ML estimates:

Task: estimate the ML-r²SCAN result for PdRh$_3$Sn$_4$Y$_2$ (P$\bar{4}$m2).
Answer: lowest-energy plasmon 14 eV

Q: What does ML-r²SCAN give for MoNbO$_7$Sc (Cm)?
A: The electron density-of-states effective mass is 2.3 m_0.

Q: What does ML-r²SCAN give for CaS$_2$Sn (C2/c) (300 K)?
A: The lattice contribution to the thermal conductivity with 100 nm grains is 1.5 W/m·K.

Task: estimate the ML-r²SCAN result for ZnSi(PO4)2 (C2/m).
Answer: highest LO phonon frequency at Γ 1285 1/cm